Surrogate-model predictions

cubic cobalt disilicide (110)/orthorhombic Zr2Se(100) stack by ML-estimated r2SCAN+rVV10 => work per unit area to separate the interface into two free surfaces 2.14 J m⁻²
hexagonal Ti2GaC(0001)/cubic Mo3Ge(100) stack by ML-estimated r2SCAN+rVV10 => work per unit area to separate the interface into two free surfaces 4.3 J m⁻²
orthorhombic zinc germanium nitride (010)/orthorhombic calcium stannate (100) stack by ML-estimated r2SCAN+rVV10 => work per unit area to separate the interface into two free surfaces 1.98 J m⁻²
A15 trichromium silicide (100)/cubic LaCd(100) stack by ML-estimated r2SCAN+rVV10 => work per unit area to separate the interface into two free surfaces 3.05 J m⁻²